Machine-learning estimates, not calculations

Q: What does ML-HSE06 give for an O interstitial beside Fe replacing an Al atom in α-Al2O3 (space group R-3c)?
A: The binding energy with pair and constituents neutral is 0.47 eV.

Q: What does surrogate HSE06 give for the Te_Si-V_C complex in 4H-SiC (space group P63mc)?
A: The binding energy in the neutral charge state is 4.19 eV.

Task: estimate the ML-predicted HSE06 result for the Co interstitial and O at an interstitial site on neighbouring sites in monoclinic HfO2.
Answer: stabilization energy of the pair in Co_i(+1) + O_i(0) → Co_i–O_i(+1) 1.32 eV

Q: What does ML-estimated HSE06 give for a complex of Pd occupying one Si site and the N-on-Si substitution at nearest-neighbour separation in diamond cubic Si?
A: The binding energy (positive if they attract) (Fermi level at the conduction band's bottom) is 1.56 eV.

Task: estimate the estimated HSE06 result for substitutional lanthanum on the aluminum sublattice paired with a molybdenum atom occupying an aluminum site in w-AlN.
Answer: equilibrium binding energy at mid-gap 0.27 eV

Task: estimate the surrogate HSE06 result for the first-neighbour pair formed by the Ga-on-Zr substitution and one Be atom in place of a host Zr atom in monoclinic ZrO2.
Answer: complex binding energy with E_F at the conduction band's bottom 0.02 eV

Q: What does ML-estimated HSE06 give for a complex of a phosphorus atom occupying a zirconium site and a H_i interstitial in Hf0.5Zr0.5O2 in hafnia's polar orthorhombic form, with Hf and Zr in alternate (001) planes?
A: The complex binding energy, P_Zr(0) + H_i(-1) → P_Zr–H_i(-1) is 1.35 eV.

Task: estimate the ML-HSE06 result for a nearest-neighbor pair of a Ga atom at an interstitial site and Zn on the Ga site in zinc-blende GaAs.
Answer: binding energy with the Fermi level at mid-gap 0.93 eV

Q: What does estimated HSE06 give for F on the O site paired with a K_i interstitial in alpha-quartz SiO2 (space group P3221)?
A: The neutral-state association energy is 4.34 eV.